Surrogate-model predictions

F-43m BN(111)A on Fm-3m CeO2(111) by ML-estimated r2SCAN+rVV10 -> work of separation per unit area 1.3 J/m²
I41/amd HfSiO4(100) on top of I41/a HfGeO4(112) by ML-estimated r2SCAN+rVV10 -> work of separation per unit area 2.5 J/m²
P63/mmc WSe2(0001) on R-3c InF3(11-20) by ML-estimated r2SCAN+rVV10 -> work of separation per unit area 0.3 J/m²
Fm-3m Co2MnGa(100) on Pm-3m BaSnO3(100) by ML-estimated r2SCAN+rVV10 (remark: this method failed a lab check: work of separation) -> work of separation per unit area 2.9 J/m²
P-31c Ti3O(0001) on top of Fm-3m Cu(100) by ML-estimated r2SCAN+rVV10 -> work of separation per unit area 4.3 J/m²
Pm-3m Ni3Si(110) on R-3m Pt3Te4(0001) by ML-estimated r2SCAN+rVV10 -> work of separation per unit area 2.3 J/m²
I4/mmm Ba2ZnN2(101) on top of P42/mnm TiO2(110) by ML-estimated r2SCAN+rVV10 -> work of separation per unit area 0.8 J/m²
P-6m2 NbN(10-10) on top of Fm-3m PbS(110) by ML-estimated r2SCAN+rVV10 (remark: this method failed a lab check: work of separation) -> work of separation per unit area 0.7 J/m²
Pnma ZrGe(110) on top of P-6m2 MoP(10-11) by ML-estimated r2SCAN+rVV10 -> work of separation per unit area 2.9 J/m²
R-3m Ca2PI(0001) on top of P63mc CdS(0001)A by ML-estimated r2SCAN+rVV10 -> work of separation per unit area 1.1 J/m²
Fm-3m RbCl(100) on R-3 BaSnF6(10-10) by ML-estimated r2SCAN+rVV10 -> work of separation per unit area 0.3 J/m²
R-3m YOF(0001) on top of P-3m1 CaMg2As2(0001) by ML-estimated r2SCAN+rVV10 -> work of separation per unit area 0.5 J/m²
Fm-3m TbAs(100) on top of Fd-3m YRh2(100) by ML-estimated r2SCAN+rVV10 -> work of separation per unit area 2.4 J/m²
Immm V3B4(110) on top of Pnma Pt2Ge3(100) by ML-estimated r2SCAN+rVV10 -> work of separation per unit area 3.1 J/m²
P63/mmc Ti3Al(20-21) on top of P-3m1 TiS2(0001) by ML-estimated r2SCAN+rVV10 (remark: this method failed a lab check: work of separation) -> work of separation per unit area 2.7 J/m²
P3121 IrGe4(10-10) on top of P4/nmm PrOCl(001) by ML-estimated r2SCAN+rVV10 (remark: this method failed a lab check: work of separation) -> work of separation per unit area 0.4 J/m²